Estimates, from a fitted model

Columns: ML-estimated hardness H [GPa]; ML-estimated thermal conductivity [W/m·K]; ML-estimated melting point [K]
Cd2ZnAs6Se12: 1.19 0.8 763
Ce5Si4: 4.32 1.4 1595
Sn₁.₀₃Te₀.₉S₀.₁: 0.67 1.4 952
NaSmEuSe3 (Pnma): 1.75 1.4 1539
KN₁.₇₀₁B₃.₉₆₉ (#221): 14.5 21 1666
RhDy₃H₅: 4.94 19 1471
CrSeZn (#225): 2.10 3.3 1333
CoGaHfSi₂: 8.8 17 1637
Ta₀.₂₇V₀.₇₃Rh: 4.17 28 2032
Re₀.₁₇Cu₀.₈₃: 4.00 30 1287
CrTiBaTaTmC₅: 14.6 8 2314
HGa6: 2.85 21 390
Fe0.97Er0.03F3: 2.88 4.3 1012
V₂SbC (#194): 5.2 22 1910
Yb2Hf2O7: 14.4 2.7 2603
Ba₀.₈Y₀.₂B₆: 29.1 16 2722
YHf₄S₈: 5.2 6.2 1930
TmCuCaSe₃: 2.31 1.4 1478
PtB₂C₂: 13.5 38 1661
RbCaPbBr7: 0.54 0.35 730
Lu4Pd13C4: 4.29 6.7 1570
CrDyB₄: 24.8 13 2472
Nb₁.₅₉Ir₂.₄₁ (#223): 10.2 17 2327
Rh₅Ge₃: 6.3 7.0 1618
Sc₂CrSi₂Rh₅: 8.7 4.9 1880
Pb₀.₂₇Si₀.₇₃Se₀.₂Te₀.₈: 1.50 0.79 879
PrY2InGePt: 4.32 6.5 1566
IrNi₅: 1.75 61 1686
AgEuSmS₃: 1.88 1.1 1523
Lu₂O₂Te: 5.7 4.0 2207